Neural-network predictions for known or invented materials (not calculations):

GaZr2(AsO4)3 (R-3c), (01-12) surface, from the bulk band edges
functional: ML-hybrid DFT (HSE06)
ionization energy: 8.13 eV

Be4LiP3 (R-3m), (0001)-oriented surface, from the bulk band edges
functional: ML-DFT (r2SCAN)
ionization energy: 3.19 eV

GdTiSbO6 (P312), (11-22) surface, from the bulk band edges
functional: ML-hybrid DFT (HSE06)
ionization energy: 8.44 eV

Bi2BeTaVO9 (Cm), (010) surface, from the bulk band edges
functional: ML-hybrid DFT (HSE06)
ionization energy: 8.11 eV

Pr2Te3O12 (P-3m1), (01-11)-oriented surface, from the bulk band edges
functional: ML-hybrid DFT (HSE06)
remark: 4f levels left out
ionization energy: 8.19 eV

TlCoHfS3 (P21/m), (10-1) surface, from the bulk band edges
functional: ML-hybrid DFT (HSE06)
ionization energy: 4.65 eV

S (P3121), (10-10) surface, from the bulk band edges
functional: ML-r2SCAN+rVV10
ionization energy: 5.67 eV

Ce3P4O20 (P-1), (1-11)-oriented surface, from the bulk band edges
functional: ML-hybrid DFT (HSE06)
ionization energy: 8.91 eV

Cu14BaO8 (F222), (100)-oriented surface, from the bulk band edges
functional: ML-r2SCAN+U
ionization energy: 4.61 eV

SnF4 (I4_1/a), (211)-oriented surface, from the bulk band edges
functional: ML-hybrid DFT (HSE06)
ionization energy: 12.06 eV

LaInAs2O8 (I-4), (123)-oriented surface, from the bulk band edges
functional: ML-DFT (r2SCAN)
ionization energy: 7.72 eV

orthorhombic Nd2S3, (101)-oriented surface, from the bulk band edges
functional: ML-r2SCAN+rVV10
remark: 4f levels left out
ionization energy: 5.32 eV

Ga2AgAsO2 (C222_1), (100)-oriented surface, from the bulk band edges
functional: ML-hybrid DFT (HSE06)
ionization energy: 5.58 eV

RbCrO2 (P63/mmc), (0001) surface, from the bulk band edges
functional: ML-hybrid DFT (HSE06)
ionization energy: 2.46 eV

Cu2VTiSi4O13 (R3m), (0001)-oriented surface, from the bulk band edges
functional: ML-r2SCAN+U
ionization energy: 4.95 eV

Na3OsO4 (P2/c), (010) surface, from the bulk band edges
functional: ML-DFT (r2SCAN)
ionization energy: 3.32 eV

Zr3K4S14 (C2/c), (11-1)-oriented surface, from the bulk band edges
functional: ML-DFT (r2SCAN)
ionization energy: 4.66 eV

Cs2K2In3H6Rh (Fm-3m), (210)-oriented surface, from the bulk band edges
functional: ML-hybrid DFT (HSE06)
ionization energy: 3.13 eV

Gd2S3 (P-3m1), (10-11) surface, from the bulk band edges
functional: ML-hybrid DFT (HSE06)
ionization energy: 6.48 eV

CaGe2P2 (P4_2mc), (001)-oriented surface, from the bulk band edges
functional: ML-DFT (r2SCAN)
ionization energy: 4.33 eV

Cs3AlTe3 (P21/c), (011) surface, from the bulk band edges
functional: ML-r2SCAN+rVV10
ionization energy: 3.68 eV

Zn2Bi2Se5 (P-1), (010) surface, from the bulk band edges
functional: ML-DFT (r2SCAN)
ionization energy: 5.49 eV

C8H9NOS (P-1), (010) surface, from the bulk band edges
functional: ML-DFT (r2SCAN)
ionization energy: 5.24 eV

Mg5SiSb2 (I-4m2), (001)-oriented surface, from the bulk band edges
functional: ML-DFT (r2SCAN)
ionization energy: 4.38 eV

SnFe2(AsO4)2(OH)2 (C2/m), (20-1) surface, from the bulk band edges
functional: ML-hybrid DFT (HSE06)
ionization energy: 7.66 eV

AgAlSb2S6 (C2), (001) surface, from the bulk band edges
functional: ML-r2SCAN+rVV10
ionization energy: 5.36 eV

BC2As (I4/m), (101)-oriented surface, from the bulk band edges
functional: ML-hybrid DFT (HSE06)
ionization energy: 6.17 eV

AgSr3HBrF3 (Pmmn), (100)-oriented surface, from the bulk band edges
functional: ML-DFT (r2SCAN)
ionization energy: 3.49 eV

As6WO12 (R-3), (11-20) surface, from the bulk band edges
functional: ML-DFT (r2SCAN)
ionization energy: 5.82 eV

VY2S4 (P2_1/m), (010)-oriented surface, from the bulk band edges
functional: ML-r2SCAN+rVV10
ionization energy: 4.64 eV

OsIn2Ca2Na2O10 (C2/c), (510)-oriented surface, from the bulk band edges
functional: ML-hybrid DFT (HSE06)
ionization energy: 6.78 eV

InCs3S3 (C2/m), (51-2)-oriented surface, from the bulk band edges
functional: ML-r2SCAN+rVV10
ionization energy: 3.91 eV